These calculated values have been blurred a little, so none is exact

When Ca_Zr–N_O in monoclinic zirconia is calculated with approximate HSE (remark: the host may rearrange around Ca_Zr–N_O(0); the host may rearrange around Ca_Zr(0)), the complex binding energy for neutral pair from neutral constituents (energy cost of separating the pair) is 2.19 eV.

We ran approximate HSE on C_Si–Zr_Si in quartz (silica) (P3₂21, No. 154) and found that its complex binding energy for C_Si⁰ + Zr_Si⁻ ⇌ (C_Si–Zr_Si)⁻ (energy cost of separating the pair) is 1.73 eV.

When N_O–Sc_Hf in hafnium oxide (HfO₂) (Pca2₁, No. 29) is calculated with approximate HSE, the charge-state transition level (0/+) under the CBM is 3.76 eV.

We ran approximate r²SCAN on vacancy-assisted diffusion of substitutional tin on silicon sites in 3C-silicon carbide (singly negative, unpaired electrons: 1) (remark: The final single points moved r2SCAN's barrier by -0.13 eV, so it depends on the k-points, or on which electronic state a run finds; At the lowest form or the saddle a carrier is only weakly bound, and spreads over much of the supercell) and found that its E_mig for 3D diffusion is 4.12 eV.

We ran approximate HSE on O_As–O_As in gallium arsenide (GaAs) (remark: the host may rearrange around O_As–O_As(0)) and found that its complex binding energy for neutral pair from neutral constituents (energy cost of separating the pair) is 2.22 eV.

When C_Si–Hᵢ in beta-silicon nitride (P6₃/m, No. 176) is calculated with approximate HSE, the complex binding energy for C_Si⁰ + Hᵢ⁺ ⇌ (C_Si–Hᵢ)⁺ (energy cost of separating the pair) is 0.69 eV.

We ran approximate HSE on C on O's site next to Mg on Hf's site in HfZrO4 (Pc) (an ordered alloy) (remark: the host may rearrange around C_O–Mg_Hf(+4); C_O–Mg_Hf(+4) may not be converged) and found that its charge-state transition level (2+/4+) referenced to the VBM is 2.49 eV.

When migration of the tin interstitial in β-gallium oxide (net charge +4) is calculated with approximate r²SCAN (remark: r2SCAN's barrier changed by +0.36 eV from the smaller supercell to the larger, so it may not be converged in the cell's size; In r2SCAN a form with the displaced host atom further from the guest, or the host further rearranged, lies up to 0.5 eV below the lowest compact form), the E_m along [0 0 1] is 1.31 eV.

We ran approximate HSE on Ga on Al's site next to Ga on Al's site in wurtzite AlN (P63mc) and found that its complex binding energy for Fermi energy at the conduction band edge (energy cost of separating the pair) is -0.11 eV.

When migration of the nickel interstitial in rutile germanium dioxide (doubly positive, unpaired electrons: 2) is calculated with approximate HSE (remark: By the program's test, r2SCAN's top is a crossing of two electronic states, and not a smooth saddle), the E_m along [0 0 1] is 1.17 eV.

We ran approximate HSE on La_Al–Cuᵢ in corundum (alumina) (remark: La_Al–Cu_i(+2) is lower with its parts further apart) and found that its charge-state transition level (2+/3+) referenced to the VBM is 1.42 eV.

When Ga_Ti–Nb_Ti in rutile titanium dioxide (P4₂/mnm, No. 136) is calculated with approximate HSE (remark: sensitive to the host's soft mode), the complex binding energy for Fermi level at the host's own trapped hole's level (energy cost of separating the pair) is -0.05 eV.

We ran approximate HSE on C_B–Si_B in h-boron nitride and found that its complex binding energy for Fermi energy at mid-gap (energy cost of separating the pair) is -0.67 eV.

We ran approximate HSE on Ge_Ga–Nᵢ in gallium nitride (GaN) and found that its charge-state transition level (0/+) referenced to the VBM is 1.76 eV.